# Learned estimates of DFT results for materials that may not exist (not calculations)

ML-r2SCAN+rVV10 shifted to the HSE06 gap run on orthorhombic Sr₂ZnAsP (Cmc2₁) finished: optical birefringence at 589 nm = 0.15
ML-r2SCAN shifted to the HSE06 gap run on RbCs2CrF6 (P21/c) finished: optical birefringence at 589 nm = 0.0020
ML-r2SCAN+rVV10 shifted to the HSE06 gap run on monoclinic Fr₃Tl₃I₂Cl₄ (C2) finished: optical birefringence at 589 nm = 0.05
ML-r2SCAN shifted to the HSE06 gap + spin-orbit coupling run on orthorhombic Na₂BiAcF₈ (Pmmm) finished: optical birefringence at 589 nm = 0.020
ML-r2SCAN shifted to the HSE06 gap run on CaSiHgPF11 (Pma2) finished: optical birefringence at 589 nm = 0.05
ML-r2SCAN+rVV10 shifted to the HSE06 gap run on triclinic C₁₃H₁₄TiN₄O₂S (P-1) finished: optical birefringence at 589 nm = 0.4
ML-r2SCAN+rVV10 shifted to the HSE06 gap run on orthorhombic Sr₃SnSe₄ (Pmn2₁) finished: optical birefringence at 589 nm = 0.4
ML-r2SCAN shifted to the HSE06 gap run on orthorhombic RbLi₂(NH₂)₃ (Cmcm) finished: optical birefringence at 589 nm = 0.06
ML-r2SCAN+U shifted to the HSE06 gap run on triclinic Y₃GeF₆ (P-1) finished: optical birefringence at 589 nm = 1.1
ML-r2SCAN shifted to the HSE06 gap run on rhombohedral MgFe₂TiO₆ (R3) finished: optical birefringence at 589 nm = 0.09
ML-r2SCAN+rVV10 shifted to the HSE06 gap run on K3Ag3HgCl8 (R-3m) finished: optical birefringence at 589 nm = 0.022
ML-r2SCAN+rVV10 shifted to the HSE06 gap run on Rb5CuI4 (I4/mmm) finished: optical birefringence at 589 nm = 0.05
ML-r2SCAN+rVV10 shifted to the HSE06 gap run on monoclinic C₆H₁₄N₄ (P2₁/c) finished: optical birefringence at 589 nm = 0.14
ML-r2SCAN shifted to the HSE06 gap run on tetragonal RbK₂AsO₄ (I-42m) finished: optical birefringence at 589 nm = 0.005
ML-r2SCAN+rVV10 shifted to the HSE06 gap run on Mg3GeSbN5 (P21/c) finished: optical birefringence at 589 nm = 0.08
ML-r2SCAN shifted to the HSE06 gap run on KGaMo2O8 (C2/c) finished: optical birefringence at 589 nm = 0.03
ML-r2SCAN+rVV10 shifted to the HSE06 gap run on triclinic B₁₄H₁₄MgN (P-1) finished: optical birefringence at 589 nm = 0.06
ML-r2SCAN shifted to the HSE06 gap run on tetragonal K₆BaO₄ (P4₂/nmc) finished: optical birefringence at 589 nm = 0.013
ML-r2SCAN shifted to the HSE06 gap run on monoclinic Na₂Ga(CO₃)(PO₄) (P2₁/m) finished: optical birefringence at 589 nm = 0.07
ML-r2SCAN shifted to the HSE06 gap run on HoY3Ti4O14 (C2/c) finished: optical birefringence at 589 nm = 0.04
ML-r2SCAN+rVV10 shifted to the HSE06 gap run on monoclinic C₁₁Br₁₂NO₅P (P2₁) finished: optical birefringence at 589 nm = 0.21
ML-r2SCAN+rVV10 shifted to the HSE06 gap run on KBiAs2Se7 (P21/c) finished: optical birefringence at 589 nm = 0.4
ML-r2SCAN shifted to the HSE06 gap run on monoclinic LaCuMnSe₃ (P2₁/m) finished: optical birefringence at 589 nm = 0.21
ML-r2SCAN shifted to the HSE06 gap run on rhombohedral MgSnF₆ (R-3) finished: optical birefringence at 589 nm = 0.003